Figure 3. Structure of NaSm1.5La0.5TaO6, whose ML-estimated band gap is 3.50 electron volts.